{"formula": "1L-ZrS3/lead(111)", "xc": "ML-r2SCAN+rVV10", "unrelaxed work of separation [J/m²]": 0.4}
{"formula": "1L-PtS2/antimony(0001)", "xc": "ML-r2SCAN+rVV10", "unrelaxed work of separation [J/m²]": 0.3}
{"formula": "1L-Sb2Te3/chromium(110)", "xc": "ML-r2SCAN+rVV10", "unrelaxed work of separation [J/m²]": 3.3}
{"formula": "monolayer SnSe2 on Ti3C2Cl2", "xc": "ML-r2SCAN+rVV10", "unrelaxed work of separation [J/m²]": 0.2}
{"formula": "1L-SnO/ruthenium aluminide (110)", "xc": "ML-r2SCAN+rVV10", "unrelaxed work of separation [J/m²]": 2.0}
{"formula": "1L-WSSe (S side down)/AuIn2(111)", "xc": "ML-r2SCAN+rVV10", "unrelaxed work of separation [J/m²]": 0.4}
{"formula": "monolayer SnS on VN(100)", "xc": "ML-r2SCAN+rVV10", "unrelaxed work of separation [J/m²]": 0.7}
{"formula": "monolayer SnO on Hf(10-10)", "xc": "ML-r2SCAN+rVV10", "unrelaxed work of separation [J/m²]": 2.3}